Estimates for ideal, clean interfaces

Na(110) [Im-3m]/KZnF3(110) [Pm-3m] interface by surrogate r2SCAN+rVV10 (remark: this method failed a lab check: work of separation) → W_sep 0.8 J m⁻²
GeS(100) [Pnma]/RbH(110) [Fm-3m] interface by surrogate r2SCAN+rVV10 → W_sep 0.5 J m⁻²
Ni3S2(21-31) [R32]/FeNi3(110) [Pm-3m] interface by surrogate r2SCAN+rVV10 → W_sep 2.7 J m⁻²
MoTe2(0001) [P63/mmc]/MgB7(001) [Imma] interface by surrogate r2SCAN+rVV10 → W_sep 0.5 J m⁻²
NiS(02-21) [R3m]/InGaAs2(112) [P-4m2] [zincblende (110)] interface by surrogate r2SCAN+rVV10 (remark: this method failed a lab check: work of separation) → W_sep 0.9 J m⁻²
YbIn(111) [Pm-3m]/NbB2(0001) [P6/mmm] interface by surrogate r2SCAN+rVV10 → W_sep 3.2 J m⁻²
Pt2Si(101) [I4/mmm]/YbSi2(11-20) [P6/mmm] interface by surrogate r2SCAN+rVV10 → W_sep 2.7 J m⁻²
Sb2Te3(0001) [R-3m]/CuCl(110) [F-43m] interface by surrogate r2SCAN+rVV10 → W_sep 0.3 J m⁻²
Ta2C(0001) [P-3m1]/W(100) [Im-3m] interface by surrogate r2SCAN+rVV10 → W_sep 5.7 J m⁻²
SrNbO3(100) [Pnma]/ZnGa2O4(110) [Fd-3m] interface by surrogate r2SCAN+rVV10 (remark: this method failed a lab check: work of separation) → W_sep 2.5 J m⁻²
Ni3Se2(10-11) [R32]/Sr2Nb2O7(010) [Cmc21] interface by surrogate r2SCAN+rVV10 (remark: this method failed a lab check: work of separation) → W_sep 0.4 J m⁻²
Pd2Si(10-10) [P-62m]/AlN(11-20) [P63mc] interface by surrogate r2SCAN+rVV10 (remark: this method failed a lab check: work of separation) → W_sep 2 J m⁻²
InS(100) [Pnnm]/Ba3P4(010) [Fdd2] interface by surrogate r2SCAN+rVV10 → W_sep 0.8 J m⁻²
LaOF(100) [P4/nmm]/Na3AgO2(110) [Ibam] interface by surrogate r2SCAN+rVV10 → W_sep 1.3 J m⁻²
Rb2PtCl6(100) [Fm-3m]/Ag2BaGeS4(001) [I-42m] interface by surrogate r2SCAN+rVV10 → W_sep 0.2 J m⁻²
P21/c LaVO4(010) on Fm-3m CaO(100) by surrogate r2SCAN+rVV10 → W_sep 0.7 J m⁻²
NbB2(10-11) [P6/mmm]/CuAu(101) [P4/mmm] interface by surrogate r2SCAN+rVV10 → W_sep 2.5 J m⁻²
TaNi3(010) [Pmmn]/TiRe(110) [Pm-3m] interface by surrogate r2SCAN+rVV10 → W_sep 5.2 J m⁻²
Pt2Ge3(201) [Pnma]/TaNi2(001) [I4/mmm] interface by surrogate r2SCAN+rVV10 → W_sep 3.5 J m⁻²
Cu2ZnGeTe4(001) [I-4]/HgI2(001) [P42/nmc] interface by surrogate r2SCAN+rVV10 → W_sep 0.3 J m⁻²
ScPt3(111) [Pm-3m]/TlBr(110) [Pm-3m] interface by surrogate r2SCAN+rVV10 (remark: this method failed a lab check: work of separation) → W_sep 1.1 J m⁻²
HgIn(11-20) [R-3m]/Ca2Si(001) [Pnma] interface by surrogate r2SCAN+rVV10 (remark: this method failed a lab check: work of separation) → W_sep 1.4 J m⁻²
Mo(110) in contact with NiSi(011) by surrogate r2SCAN+rVV10 (remark: this method has passed no lab check, and failed one on pairs that react) → W_sep 4 J m⁻²
Fm-3m Li2Te(110) on F-43m ThNiSn(110) by surrogate r2SCAN+rVV10 → W_sep 1.1 J m⁻²